Calculated results with some random noise added

monoclinic HfO2 (space group P21/c), C at a site normally held by O in the first coordination shell of one Nb atom in place of a host Hf atom; approximate HSE06; -2/-3 level relative to the VBM 5.62 eV
4H-SiC, one Mg atom in place of a host Si atom and the Al-on-Si substitution on neighbouring sites; approximate HSE06; energy released by the reaction Al_Si(-1) + Mg_Si(+1) → Al_Si–Mg_Si(0) 0.85 eV